Rough figures, taken from calculations and perturbed at random

ferroelectric orthorhombic HfO2, N on O's site next to Si on Hf's site by approximate HSE06 (remark: some electrons of N_O–Si_Hf(-2) may be the host's own) → transition level above valence band (-1/-2) 5.52 eV